ML-r2SCAN predicts that monoclinic Ca$_6$BeZn$_2$P$_6$ (210) (space group Cm) (from the bulk band edges) has an ionization energy of 3.7 eV.